Estimates, from a fitted model

ML-estimated volume per atom [Å³]
WYSr2O6 = 13.93
PH7N2O2 = 9.07
LaNbSO6 = 13.80
Mo2C0.96N0.04 = 12.19
monoclinic Mn5In5O17 (space group P21/c) = 10.48
PrP2S2 = 21.6
YRbO2 = 16.95
LiAl2Ni = 12.60
AgCSClO2F4 = 16.30
TlB3H2S = 14.13
Cs2TeH6SeO10 = 14.12
YbRu3C = 13.60
Be2Ba3Si3H2O12 = 12.38
WK2O2F4 = 15.75
ZnCl = 24.3
Ti0.87Zr0.13C = 10.87
Ca3TeO5 = 14.90
Rb2SiSe3 = 33.3
HfTiAuAs = 17.33
CaCuGe4O9.96S0.04 = 12.36
Ga3CuNi = 14.34
Sc0.14Ti0.86Al3 = 16.09
Fe2ZrO4 = 11.64
CoOSb = 14.13